Approximate values from a learned model for real and hypothetical materials (not simulated directly)

1. PbGe(PO4)2 (111) (No. 15): ML-r²SCAN estimated gap at face 3.60 eV